Output of a DFT surrogate for real and hypothetical materials:

Task: estimate the ML-r2SCAN meta-GGA result for Pb₃CdS₄ in R3̄m, No. 166.
Answer: mean lattice thermal conductivity with one isotope of each element at 300 K by the Boltzmann equation in r2SCAN 1.09 W/(m K)

Task: estimate the ML-r²SCAN+rVV10 result for C₂H₆N₄O₄PNa in Fdd2, No. 43 (T/K = 300).
Answer: isotopically pure lattice thermal conductivity 1.55 W/(m K)

Q: What does ML-r²SCAN+U+rVV10 give for Rb₄MnBr₆ in R3̄c, No. 167 (T/K = 300)?
A: The isotopically pure lattice thermal conductivity is 0.46 W/(m K).

Task: estimate the ML-r2SCAN meta-GGA result for Li₂CaO₂ in Pnma, No. 62 (temperature: 300).
Answer: mean lattice thermal conductivity with one isotope of each element at 300 K by the Boltzmann equation in r2SCAN 4.7 W/(m K)

Task: estimate the ML-r2SCAN meta-GGA result for CoAsTe in Pca2₁, No. 29 (T/K = 300).
Answer: isotopically pure lattice thermal conductivity 16.2 W/(m K)

Q: What does ML-r2SCAN meta-GGA give for AgZnHgThTe₄ in I4̄, No. 82?
A: The mean lattice thermal conductivity with one isotope of each element at 300 K by the Boltzmann equation in r2SCAN is 0.55 W/(m K).

Q: What does ML-r2SCAN meta-GGA give for SrCaSiGeO6 in C2/c (at 300 K)?
A: The isotopically pure lattice thermal conductivity is 3.02 W/(m K).

Q: What does ML-r2SCAN meta-GGA give for AlSiAs in R3m?
A: The mean lattice thermal conductivity with one isotope of each element at 300 K by the Boltzmann equation in r2SCAN is 64 W/(m K).

Q: What does ML-r²SCAN+U give for ZnCuGaO4 in Pmn21 (at 300 K)?
A: The isotopically pure lattice thermal conductivity is 13.6 W/(m K).

Q: What does ML-r2SCAN meta-GGA give for Sr₅Al₁₀Bi₁₀Te₁₄O₂₁ in I4/mmm, No. 139 (T/K = 300)?
A: The isotopically pure lattice thermal conductivity is 1.70 W/(m K).

Q: What does ML-r2SCAN meta-GGA give for AuAlSiO₄ in R3c, No. 161 (T/K = 300)?
A: The isotopically pure lattice thermal conductivity is 2.97 W/(m K).

Q: What does ML-r2SCAN meta-GGA give for Na₆CoS₄ in P1, No. 1 (temperature: 300)?
A: The mean lattice thermal conductivity with one isotope of each element at 300 K by the Boltzmann equation in r2SCAN is 1.25 W/(m K).

Q: What does ML-r²SCAN+U give for SmFe3(BO3)4 in R32 (at 300 K)?
A: The isotopically pure lattice thermal conductivity is 3.8 W/(m K).

Q: What does ML-r2SCAN meta-GGA give for Li3Nb3MoRu4Sb4 in R3m (temperature: 300)?
A: The mean lattice thermal conductivity with one isotope of each element at 300 K by the Boltzmann equation in r2SCAN is 14.2 W/(m K).

Q: What does ML-r²SCAN+rVV10 give for HgBe4S5 in I-4 (temperature: 300)?
A: The mean lattice thermal conductivity with one isotope of each element at 300 K by the Boltzmann equation in r2SCAN is 8.4 W/(m K).

Q: What does ML-r2SCAN meta-GGA give for Rb₂ZnTiS₄ in Pnnm, No. 58 (T/K = 300)?
A: The isotopically pure lattice thermal conductivity is 0.69 W/(m K).

Task: estimate the ML-r2SCAN meta-GGA result for KInO₂ in P6₃/mmc, No. 194 (temperature: 300).
Answer: mean lattice thermal conductivity with one isotope of each element at 300 K by the Boltzmann equation in r2SCAN 9.7 W/(m K)

Q: What does ML-r2SCAN meta-GGA give for YHoSc₂In₄O₁₂ in R3, No. 146 (T/K = 300)?
A: The isotopically pure lattice thermal conductivity is 7.5 W/(m K).

Q: What does ML-r²SCAN+rVV10 give for InBRuS4 in Pmma?
A: The mean lattice thermal conductivity with one isotope of each element at 300 K by the Boltzmann equation in r2SCAN is 7.0 W/(m K).

Q: What does ML-r2SCAN meta-GGA give for CaBi₂Se₄ in Imma, No. 74?
A: The mean lattice thermal conductivity with one isotope of each element at 300 K by the Boltzmann equation in r2SCAN is 1.51 W/(m K).

Q: What does ML-r2SCAN meta-GGA give for SiH in P3̄m1, No. 164 (T/K = 300)?
A: The isotopically pure lattice thermal conductivity is 15.0 W/(m K).

Q: What does ML-r²SCAN+U give for Sr₃PuO₆ in R3̄, No. 148 (T/K = 300)?
A: The isotopically pure lattice thermal conductivity is 5.4 W/(m K).

Q: What does ML-r²SCAN+rVV10 give for AcInS₃ in P2₁/m, No. 11 (T/K = 300)?
A: The isotopically pure lattice thermal conductivity is 2.05 W/(m K).

Task: estimate the ML-r²SCAN+rVV10 result for Cs2S in Pnma (at 300 K).
Answer: isotopically pure lattice thermal conductivity 0.50 W/(m K)

Task: estimate the ML-r²SCAN+U result for MnWO₃F₂ in Cmcm, No. 63 (T/K = 300).
Answer: isotopically pure lattice thermal conductivity 2.71 W/(m K)

Q: What does ML-r2SCAN meta-GGA give for Ba₂Ge in Fm3̄m, No. 225 (T/K = 300)?
A: The isotopically pure lattice thermal conductivity is 2.31 W/(m K).

Task: estimate the ML-r²SCAN+U result for TiFe₂O₆ in Cm, No. 8 (T/K = 300).
Answer: isotopically pure lattice thermal conductivity 5.9 W/(m K)

Task: estimate the ML-r²SCAN+U result for Ti₃V₂S₉ in C2/c, No. 15 (T/K = 300).
Answer: isotopically pure lattice thermal conductivity 3.6 W/(m K)

Task: estimate the ML-r2SCAN meta-GGA result for Ba₂RaSr₃Ti₆N₁₂ in C2/m, No. 12 (T/K = 300).
Answer: isotopically pure lattice thermal conductivity 3.3 W/(m K)

Task: estimate the ML-r²SCAN+U result for VSiF₇ in P3̄, No. 147 (T/K = 300).
Answer: isotopically pure lattice thermal conductivity 4.8 W/(m K)

Task: estimate the ML-r2SCAN meta-GGA result for Sc3Al2Bi3O12 in Cmc21.
Answer: mean lattice thermal conductivity with one isotope of each element at 300 K by the Boltzmann equation in r2SCAN 1.68 W/(m K)

Q: What does ML-r2SCAN meta-GGA give for AgBi3GeSe7 in Cmmm (at 300 K)?
A: The isotopically pure lattice thermal conductivity is 0.57 W/(m K).